Surrogate-model predictions

Q: What does ML-estimated r2SCAN+rVV10 give for ScAuSn(100) [F-43m] covered by NbO(100) [Pm-3m] (remark: this method failed a lab check: work of separation)?
A: The work of separation is 2.27 J/m².

Task: estimate the ML-estimated r2SCAN+rVV10 result for Ti(10-10) [P63/mmc] covered by Pd2Si(11-21) [P-62m].
Answer: work of separation 4.18 J/m²

Q: What does ML-estimated r2SCAN+rVV10 give for Li2S(111) [Fm-3m] covered by AuSn(10-10) [P63/mmc] (remark: this method failed a lab check: work of separation)?
A: The work of separation is 0.42 J/m².

Q: What does ML-estimated r2SCAN+rVV10 give for cubic perovskite-structured KMgF3(110) with a La(001) overlayer (remark: this method failed a lab check: a work of adhesion's change between two substrates)?
A: The work of separation is 0.68 J/m².

Q: What does ML-estimated r2SCAN+rVV10 give for WN(0001) [P-6m2] covered by Hf(10-10) [P63/mmc]?
A: The work of separation is 5.97 J/m².

Q: What does ML-estimated r2SCAN+rVV10 give for P-3m1 SiTe2(10-10) on I4/m Ti4O5(101)?
A: The work of separation is 2.28 J/m².

Q: What does ML-estimated r2SCAN+rVV10 give for Ni3C(10-14) [R-3c] covered by MoP(10-10) [P-6m2]?
A: The work of separation is 3.99 J/m².

Task: estimate the ML-estimated r2SCAN+rVV10 result for fluorite-structured PbF2(111) with a Fe(110) overlayer (remark: this method failed a lab check: a work of adhesion's change between two substrates).
Answer: work of separation 1.17 J/m²